Predictions of a model fitted to DFT for possibly hypothetical materials (not simulated directly)

We ran ML-r2SCAN with HSE06 band edges on Na replacing Sr in Sr₂CuGaO₃S in P4/nmm, no. 129 (growth conditions giving the lowest defect formation energy) (remark: further charges may be stable) and found that its formation energy (EF = Eg/2) is 0.09 eV.
When Zr₃Pt in Pm3̄n, no. 223 is calculated with ML-r2SCAN meta-GGA, the intrinsic resistivity at 300 K is 77 micro-ohm cm.
We ran ML-r2SCAN+rVV10 on amorphous (SiO₂)₀.₇₁(Li₂O)₀.₂₁₉(Nb₂O₅)₀.₀₇₁ (remark: a learned potential made the glass) and found that its elastic modulus (E) is 67 GPa.
When Ir₂NbAl in I4/mmm, no. 139 is calculated with ML-r2SCAN meta-GGA, the intrinsic resistivity at 300 K is 23.8 micro-ohm cm.
We ran ML-r2SCAN+rVV10 on Sb₂Se₃(101) with a Pd₃Te₂(010) overlayer, lattice match 2 (remark: this method failed a lab check) and found that its work of separation W_sep is 0.75 J m⁻².
We ran ML-r2SCAN+U and HSE06 on MnGe(AlO₃)₂ in R3̄, no. 148 and found that its high-frequency relative permittivity is 3.32.
We ran ML-HSE06 with spin–orbit coupling on InGaN (25% In)/AlGaN (37.5% Al) on a (101̄0) AlN substrate (remark: this method failed a lab check) and found that its Ev(In₀.₂₅Ga₀.₇₅N) - Ev(Al₀.₃₇₅Ga₀.₆₂₅N) is 0.65 eV.
When a Ca₄As₂O(101)/HgCdO₂(100) junction is calculated with ML-r2SCAN+rVV10 with HSE06 band edges, the Ev(Ca₄As₂O) - Ev(HgCdO₂) is 1.64 eV.